| Crystal | Symmetry | Theory | Size of the spin polarisation at Fermi level [%] |
|---|---|---|---|
| Ga2GeNi3 | I4/mmm, tetragonal | ML-r2SCAN | 4.0 |